Task: estimate the ML-r2SCAN+rVV10 result for hexagonal strontium selenide (P63/mmc).
Answer: electron effective mass 0.5 m_e

Q: What does ML-DFT-r2SCAN give for the (111) surface of YNb2 (Fd-3m)?
A: The work function is 2.8 eV.

Q: What does ML-DFT-r2SCAN give for orthorhombic YHoInAs6Ru4 (Pmmn)?
A: The plasma frequency is 2.8 eV.

Q: What does ML-r2SCAN with HSE06 band edges give for LaPd5 on GaAs(110) (remark: this method failed a lab check)?
A: The electron barrier is 0.7 eV.